Surrogate-model predictions

gallium nitride (GaN), defect pair of a gallium self-interstitial and a beryllium-on-gallium substitution (Ga_i–Be_Ga)
functional: ML-estimated HSE06
binding energy (positive if they attract) (between neutral defects): 5.09 eV

gallium phosphide (GaP), defect pair of a sulfur-on-phosphorus substitution and a beryllium-on-gallium substitution (S_P–Be_Ga)
functional: ML-HSE06
binding energy (positive if they attract) (Be_Ga(-1) + S_P(+1) → Be_Ga–S_P(0)): 0.63 eV

4H-silicon carbide, defect pair of a fluorine interstitial and an antimony-on-silicon substitution (F_i–Sb_Si)
functional: ML-HSE06
binding energy (positive if they attract) (Sb_Si(+1) + F_i(-1) → Sb_Si–F_i(0)): 0.6 eV

CuAu-I ordered InGaAs2, defect pair of a phosphorus-on-arsenic substitution and a nitrogen-on-arsenic substitution (P_As–N_As), compositionally ordered alloy
functional: ML-predicted HSE06
binding energy (positive if they attract) (between neutral defects): -0.01 eV

diamond cubic Si (Fd-3m), Sn on Si's site next to Zr on Si's site
functional: surrogate HSE06
binding energy (positive if they attract) (between neutral defects): -0.02 eV

hexagonal germanium dioxide, defect pair of a tellurium-on-oxygen substitution and a beryllium-on-germanium substitution (Te_O–Be_Ge)
functional: ML-estimated HSE06
binding energy (positive if they attract) (Fermi level at the host's own trapped hole's level): 4.76 eV

carbon (C) (Fd-3m), defect pair of an oxygen interstitial and substitutional sulfur (O_i–S_C)
functional: surrogate HSE06
binding energy (positive if they attract) (Fermi level at the conduction band's bottom): 2.86 eV

corundum (alumina), defect pair of a tin-on-aluminum substitution and a silicon-on-oxygen substitution (Sn_Al–Si_O)
functional: ML-predicted HSE06
binding energy (positive if they attract) (between neutral defects): 3.49 eV

aluminum nitride (AlN), defect pair of a cobalt interstitial and a cadmium-on-aluminum substitution (Co_i–Cd_Al)
functional: estimated HSE06
binding energy (positive if they attract) (Fermi level at the valence band's top): 0.92 eV

monoclinic hafnium oxide, defect pair of a boron-on-hafnium substitution and an aluminum-on-hafnium substitution (B_Hf–Al_Hf)
functional: surrogate HSE06
binding energy (positive if they attract) (Al_Hf(-1) + B_Hf(-3) → Al_Hf–B_Hf(-4)): -0.07 eV

2H-molybdenum disulfide (P63/mmc), defect pair of a hydrogen interstitial and a scandium-on-molybdenum substitution (H_i–Sc_Mo)
functional: ML-estimated HSE06
binding energy (positive if they attract) (between neutral defects): 1.77 eV

rutile (titanium dioxide), defect pair of a nickel interstitial and a tellurium-on-oxygen substitution (Ni_i–Te_O)
functional: ML-predicted HSE06
binding energy (positive if they attract) (Te_O(0) + Ni_i(0) → Te_O–Ni_i(0)): 0.27 eV